Estimated by a model fitted to DFT

crystal, theory, remark, work of separation [J/m²]
P63/mmc Er(10-10) on P-3m1 HfTe2(0001), ML-predicted r2SCAN+rVV10, -, 1.7
Nb6C5(11-1) (C2/m) grown on V3S(101) (I-42m), ML-predicted r2SCAN+rVV10, -, 4.2
Ag3PO4(110) (P-43n) grown on GeO2(110) (P4_2/mnm), ML-predicted r2SCAN+rVV10, -, 0.6
Bi2Ir2O7(100) (Fd-3m) grown on Cu2ZnGeS4(001) (I-42m), ML-predicted r2SCAN+rVV10, this method failed a lab check: work of separation, 1.5
Mg(0001) (P6_3/mmc) grown on CaAl4O7(110) (C2/c), ML-predicted r2SCAN+rVV10, this method failed a lab check: work of separation, 1.4
WSi2(101) (I4/mmm) grown on Y2C3(100) (I-43d), ML-predicted r2SCAN+rVV10, -, 2.4
R-3c Al2O3(01-12) on R-3m KPrTe2(10-14), ML-predicted r2SCAN+rVV10, -, 0.9
Re(0001) coating on zircon-structured YVO4(110), ML-predicted r2SCAN+rVV10, this method failed a lab check: a work of adhesion's change between two substrates, 1.1
Im-3m K(100) on Pnma CaTiO3(010), ML-predicted r2SCAN+rVV10, this method failed a lab check: work of separation, 1.1
SrSb2O6(10-12) (P-31m) grown on CaHCl(001) (P4/nmm), ML-predicted r2SCAN+rVV10, -, 0.6
Cmcm SnSe(010) on Pa-3 PtAs2(100), ML-predicted r2SCAN+rVV10, -, 0.8
I41/amd Sn(100) on I4/mcm CuAl2(110), ML-predicted r2SCAN+rVV10, -, 1.4
P-3m1 CaZn2P2(10-11) on Pmn21 Cu2MgSiS4(010), ML-predicted r2SCAN+rVV10, -, 0.5
P4/nmm TaMoN(001) on Fd-3m PrMg2(100), ML-predicted r2SCAN+rVV10, -, 2
NdSF(001) (P4/nmm) grown on Sm2O2Se(01-11) (P-3m1), ML-predicted r2SCAN+rVV10, -, 0.9
P4/mmm MnIr(101) on P4/mbm Ta3B2(111), ML-predicted r2SCAN+rVV10, -, 4.6